Estimates for ideal, clean interfaces

Formula & Functional & Remark & Ideal work of separation (W$_{sep}$) [J m-2] \\
\hline
Cmce BaB2Se6(001) on Fm-3m Mg2Si(110) & surrogate r2SCAN+rVV10 & - & 0.73 \\
As(0001) on top of ZrGe$_{2}$(001) & surrogate r2SCAN+rVV10 & - & 0.79 \\
P-3m1 TiSe2(0001) on I4/mcm V5Si3(101) & surrogate r2SCAN+rVV10 & - & 1.87 \\
LuMg(100) on top of LiTa$_{3}$O$_{8}$(010) & surrogate r2SCAN+rVV10 & this method failed a lab check: work of separation & 2.5 \\
ZrB$_{12}$(100) on top of ZrC(100) & surrogate r2SCAN+rVV10 & - & 3.06 \\
SrNbO$_{3}$(101) on top of ErAs(100) & surrogate r2SCAN+rVV10 & - & 2.16 \\
Ta(110) on top of rhombohedral Al$_{2}$O$_{3}$(11$\bar{2}$3) & surrogate r2SCAN+rVV10 & this method failed a lab check: work of separation & 2.12 \\
Pm-3m YMg(110) on Fm-3m ZrC(100) & surrogate r2SCAN+rVV10 & - & 2.08 \\
ZrB$_{2}$(10$\bar{1}$1) on top of TaNi$_{3}$(001) & surrogate r2SCAN+rVV10 & - & 4.1 \\
NbIr(101) on top of CaZnF$_{4}$(101) & surrogate r2SCAN+rVV10 & this method failed a lab check: work of separation & 1.84 \\
NiSi(001) on top of LiCl(100) & surrogate r2SCAN+rVV10 & this method failed a lab check: work of separation & 0.36 \\
Pm-3m ScRh3(100) on P-6m2 TaN(10-11) & surrogate r2SCAN+rVV10 & - & 5.13 \\
Co$_{2}$Al$_{9}$(001) on top of CuAu(001) & surrogate r2SCAN+rVV10 & - & 3.42 \\
VIr$_{3}$(100) on top of cubic C(100) & surrogate r2SCAN+rVV10 & this method failed a lab check: work of separation & 6.79 \\
BaWO$_{4}$(001) on top of Rb$_{2}$O(111) & surrogate r2SCAN+rVV10 & - & 0.39 \\
Ni$_{3}$Sn$_{4}$(100) on top of NiCl$_{2}$(0001) & surrogate r2SCAN+rVV10 & this method failed a lab check: work of separation & 0.53 \\
I-4 Zr3Te(110) on Pm-3m MgAu(110) & surrogate r2SCAN+rVV10 & - & 2.73 \\
TaS$_{2}$(0001) on top of BiInO$_{3}$(100) & surrogate r2SCAN+rVV10 & this method failed a lab check: work of separation & 0.48 \\
ScSi(010) on top of NbSe$_{3}$(10$\bar{1}$) & surrogate r2SCAN+rVV10 & - & 1.33 \\
CoGe(100) on top of rhombohedral Al$_{2}$O$_{3}$(01$\bar{1}$2) & surrogate r2SCAN+rVV10 & this method failed a lab check: work of separation & 0.97 \\
LiZn(111) on top of SiTe$_{2}$(01$\bar{1}$1) & surrogate r2SCAN+rVV10 & - & 1.28 \\
Pnma Cr3C(001) on P-3m1 Pr2O2Se(01-11) & surrogate r2SCAN+rVV10 & this method failed a lab check: work of separation & 2.28 \\
Dy(10$\bar{1}$0) on top of SrO(100) & surrogate r2SCAN+rVV10 & this method failed a lab check: work of separation & 1.23 \\
bcc W(111) on top of TmIn$_{3}$(111) & surrogate r2SCAN+rVV10 & - & 3.01 \\